Machine-learning estimates

At the ML-r2SCAN+rVV10 level, amorphous Zr18.3Bi11.3Ti5.6O64.8 (remark: a learned potential made the glass) shows an E of 96 GPa. According to ML-r2SCAN+rVV10 with HSE06 band edges, a cubic RbAu(110)/cubic Si(110) junction has a barrier height for holes going from RbAu to Si of -0.04 eV. According to ML-r2SCAN+rVV10, KPH [P1] has a predicted Eg of 2.21 eV. At the ML-r2SCAN+rVV10 level, amorphous niobium-silicon-antimony-selenium (16 at.% Nb, 25 at.% Si, 5 at.% Sb and 54 at.% Se) (remark: a learned potential made the glass) shows an energy of formation ΔEf of -0.47 eV/atom. At the ML-r2SCAN meta-GGA level, a neutral N vacancy in NiTi17N18 [P4/mmm] (N-rich) shows a formation enthalpy of 0.95 eV. According to an ML model of a dielectric-dependent hybrid + SOC, the La0.5Bi0.5Al0.5Sc0.5O3/PbZrO3 interface grown on Ba0.5Pb0.5SnO3(001) (remark: this method failed a lab check) has a barrier height for holes going from La0.5Bi0.5Al0.5Sc0.5O3 to PbZrO3 of -0.37 eV. According to ML-r2SCAN meta-GGA, the Mg-Ag-Cu compound Mg5Ag6Cu [Immm] has a predicted Eg of 0.00 eV. According to ML-r2SCAN meta-GGA, MnRh3P2 (manganese rhodium phosphide) [P4mm] has an E_f of -0.72 eV/atom. According to ML-r2SCAN meta-GGA, Te in dilute solid solution in V [Im-3m] has an enthalpy of dissolution of the solute from its elemental form of -0.45 eV. According to ML-r2SCAN meta-GGA, Hg12Zn5RhO18 (mercury zinc rhodium oxide) [Amm2] has a shear modulus of 14.6 GPa. According to ML-r2SCAN with HSE06 band edges, a LaNi3/Si(111) Schottky junction, with H segregated at the interface (remark: this method failed a lab check) has an n-type barrier height of 0.41 eV. At the ML-r2SCAN meta-GGA level, La2CoB2 (lanthanum cobalt boride) [Immm] shows an E_f of -0.23 eV/atom. According to ML-r2SCAN+rVV10, amorphous In15Sn10.1W5.2La4.5O65.2 (remark: a learned potential made the glass) has an E of 96 GPa. According to ML-r2SCAN meta-GGA, MgCd2Se3 (magnesium cadmium selenide) [Imm2] (remark: without LO-TO splitting) has a maximum zone-center phonon frequency (no LO-TO splitting) of 282 cm^-1. At the ML-r2SCAN meta-GGA level, a neutral vacant Co site (Va_Co) in Co-Cu-Pt compound Co7Cu10Pt3 [P-31c] (Co-rich) shows a formation enthalpy of 1.18 eV. According to ML-r2SCAN+rVV10, Pm-3m Pd3Sn(111) on Fm-3m RbCl(100), fit 2 (remark: this method failed a lab check) has a work of separation (WoS) of 0.39 J/m^2. According to ML-r2SCAN with hybrid band edges, a-B0.8Mg0.2O1.2N0.13 on top of GaN (remark: a learned potential made the glass; this method failed a lab check) has a barrier height for electrons going from GaN to B0.8Mg0.2O1.2N0.13 of 3.99 eV. At the ML-r2SCAN meta-GGA level, a crystalline Ni3Rh/a-ZrO2 gate stack (remark: a learned potential made the glass) shows an unrelaxed work of adhesion of 1.53 J/m^2. At the ML-r2SCAN+U level, NaCo2Mo2O10H3 [C2/m] shows an electron band mass of 6.6 m₀. According to ML-r2SCAN+rVV10 with HSE06 band edges, K(110) bonded to β-YF3-structured YF3(111) has an n-type barrier height of 2.27 eV. According to ML-r2SCAN+rVV10, Cr4VTe8 (chromium vanadium telluride) [P-3m1] has a bulk elastic modulus of 47.9 GPa. According to ML-r2SCAN+rVV10, cubic CoSi2(111) on a hexagonal MoS2(0001) substrate (remark: this method failed a lab check) has a work of separation (WoS) of 0.38 J/m^2. According to ML-r2SCAN meta-GGA, ZrRhB4 (zirconium rhodium boride) [Pbam] has an average linear thermal expansion coefficient at 300 K of 6.7 ppm/°C. At the ML-r2SCAN meta-GGA level, the (10-10) facet of Pr-V-Zn compound PrVZn [P-62m] shows a workfunction of 2.87 eV.